At the ML-r2SCAN with HSE06's shift level, glassy P0.58Pb0.26La0.11Al0.05Ox (remark: a learned potential made the glass; this method failed a lab check) shows an estimated optical band gap (Tauc) of 5.26 eV.
At the ML-r2SCAN with HSE06's shift level, glassy Al0.49Ba0.26B0.13Sc0.12Ox (remark: a learned potential made the glass; this method failed a lab check) shows an estimated optical band gap (Tauc) of 5.69 eV.
At the ML-r2SCAN with HSE06's shift level, amorphous Ge36Zr23Te41 (remark: a learned potential made the glass; this method failed a lab check) shows an estimated optical band gap (Tauc) of 1.06 eV.
According to ML-r2SCAN with HSE06's shift, amorphous Si55P29La10Ca6 oxide (remark: a learned potential made the glass; this method failed a lab check) has an estimated optical band gap (Tauc) of 6.86 eV.
At the ML-r2SCAN with HSE06's shift level, amorphous Ta70Ge24La6 oxide (remark: a learned potential made the glass; this method failed a lab check) shows an estimated optical band gap (Tauc) of 4.85 eV.
According to ML-r2SCAN with HSE06's shift, glassy Ge–Sb–Se (29 at.% Ge, 52 at.% Sb and 19 at.% Se) (remark: a learned potential made the glass; this method failed a lab check) has an estimated optical band gap (Tauc) of 0.27 eV.
According to ML-r2SCAN with HSE06's shift, glassy Si-Mg-O-N (cation ratio Si:Mg = 80:20, N/(N+O) = 0.67) (remark: a learned potential made the glass; this method failed a lab check) has an estimated optical band gap (Tauc) of 4.88 eV.
According to ML-r2SCAN with HSE06's shift, glassy aluminum yttrium oxide (Y/(Al+Y) = 0.39) (remark: a learned potential made the glass; this method failed a lab check) has an estimated optical band gap (Tauc) of 5.72 eV.
At the ML-r2SCAN with HSE06's shift level, glassy Si-La-O-N (cation ratio Si:La = 90:10, N/(N+O) = 0.83) (remark: a learned potential made the glass; this method failed a lab check) shows an estimated optical band gap (Tauc) of 4.52 eV.
At the ML-r2SCAN with HSE06's shift level, amorphous Zr87Cu13 oxynitride with 23% N (remark: a learned potential made the glass; this method failed a lab check) shows an estimated optical band gap (Tauc) of 3.39 eV.
At the ML-r2SCAN with HSE06's shift level, glassy AlYHfOx (Al:Y:Hf = 88:8:4) (remark: a learned potential made the glass; this method failed a lab check) shows an estimated optical band gap (Tauc) of 5.86 eV.
According to ML-r2SCAN with HSE06's shift, amorphous Hf40La36Al24 oxide (remark: a learned potential made the glass; this method failed a lab check) has an estimated optical band gap (Tauc) of 5.60 eV.
At the ML-r2SCAN with HSE06's shift level, amorphous Ge25Sb13Te62 (remark: a learned potential made the glass; this method failed a lab check) shows an estimated optical band gap (Tauc) of 0.51 eV.
At the ML-r2SCAN with HSE06's shift level, glassy In–Ge–Se (6 at.% In, 11 at.% Ge and 83 at.% Se) (remark: a learned potential made the glass; this method failed a lab check) shows an estimated optical band gap (Tauc) of 1.53 eV.
At the ML-r2SCAN with HSE06's shift level, glassy Zr0.61Bi0.27Hf0.12Ox (remark: a learned potential made the glass; this method failed a lab check) shows an estimated optical band gap (Tauc) of 4.01 eV.
At the ML-r2SCAN with HSE06's shift level, glassy Ag–Ge–Si–Se (18 at.% Ag, 33 at.% Ge, 20 at.% Si and 29 at.% Se) (remark: a learned potential made the glass; this method failed a lab check) shows an estimated optical band gap (Tauc) of 0.45 eV.
According to ML-r2SCAN with HSE06's shift, glassy Nb0.59Hf0.23W0.18Ox (remark: a learned potential made the glass; this method failed a lab check) has an estimated optical band gap (Tauc) of 4.13 eV.
At the ML-r2SCAN with HSE06's shift level, glassy La0.75Hf0.16Ga0.09Ox (remark: a learned potential made the glass; this method failed a lab check) shows an estimated optical band gap (Tauc) of 5.06 eV.
At the ML-r2SCAN with HSE06's shift level, glassy La-Hf-Ca-O-N (cation ratio La:Hf:Ca = 49:36:15, N/(N+O) = 0.21) (remark: a learned potential made the glass; this method failed a lab check) shows an estimated optical band gap (Tauc) of 3.58 eV.
According to ML-r2SCAN with HSE06's shift, amorphous As16Te57S27 (remark: a learned potential made the glass; this method failed a lab check) has an estimated optical band gap (Tauc) of 0.69 eV.
At the ML-r2SCAN with HSE06's shift level, glassy Si0.7Li0.24B0.06Ox (remark: a learned potential made the glass; this method failed a lab check) shows an estimated optical band gap (Tauc) of 7.13 eV.
At the ML-r2SCAN with HSE06's shift level, glassy Al0.59B0.29Si0.12Ox (remark: a learned potential made the glass; this method failed a lab check) shows an estimated optical band gap (Tauc) of 6.38 eV.
According to ML-r2SCAN with HSE06's shift, amorphous Sn13Te66Se13S8 (remark: a learned potential made the glass; this method failed a lab check) has an estimated optical band gap (Tauc) of 0.45 eV.
According to ML-r2SCAN with HSE06's shift, glassy Si0.58Li0.22Al0.2Ox (remark: a learned potential made the glass; this method failed a lab check) has an estimated optical band gap (Tauc) of 6.75 eV.
At the ML-r2SCAN with HSE06's shift level, glassy As–Te–Se (12 at.% As, 18 at.% Te and 70 at.% Se) (remark: a learned potential made the glass; this method failed a lab check) shows an estimated optical band gap (Tauc) of 1.08 eV.
According to ML-r2SCAN with HSE06's shift, glassy HfTiTaOx (Hf:Ti:Ta = 76:19:5) (remark: a learned potential made the glass; this method failed a lab check) has an estimated optical band gap (Tauc) of 4.34 eV.
At the ML-r2SCAN with HSE06's shift level, glassy Si-Ta-W-B-O-N (cation ratio Si:Ta:W:B = 43:26:21:10, N/(N+O) = 0.44) (remark: a learned potential made the glass; this method failed a lab check) shows an estimated optical band gap (Tauc) of 3.38 eV.
At the ML-r2SCAN with HSE06's shift level, amorphous Ge52As21Se27 (remark: a learned potential made the glass; this method failed a lab check) shows an estimated optical band gap (Tauc) of 0.55 eV.
According to ML-r2SCAN with HSE06's shift, amorphous Sn32Te33Se35 (remark: a learned potential made the glass; this method failed a lab check) has an estimated optical band gap (Tauc) of 0.55 eV.
According to ML-r2SCAN with HSE06's shift, glassy As–Sb–Se (20 at.% As, 36 at.% Sb and 44 at.% Se) (remark: a learned potential made the glass; this method failed a lab check) has an estimated optical band gap (Tauc) of 1.00 eV.
According to ML-r2SCAN with HSE06's shift, amorphous Ta84Hf13Si3 oxide (remark: a learned potential made the glass; this method failed a lab check) has an estimated optical band gap (Tauc) of 4.72 eV.
According to ML-r2SCAN with HSE06's shift, amorphous Co72Zr15Ti13 oxide (remark: a learned potential made the glass; this method failed a lab check) has an estimated optical band gap (Tauc) of 3.90 eV.